Surrogate-model predictions

When a silver–indium defect pair (Ag_Si–In_Si) in sinoite (Si₂N₂O) is calculated with estimated DFT-HSE06, the pair binding energy for (Ag_Si–In_Si)[-] from Ag_Si[0] + In_Si[-] (positive means attraction) is 0.43 eV.